Estimates for ideal, clean interfaces

| Formula | Theory | Remark | Work of separation [J/m²] |
|---|---|---|---|
| Im-3m Mo(110) on I4/mmm WSi2(110) | estimated r²SCAN+rVV10 | - | 5 |
| NiAl(110)/MgGa2O4(001) stack | estimated r²SCAN+rVV10 | this method failed a lab check: a work of adhesion's change between two substrates | 0.8 |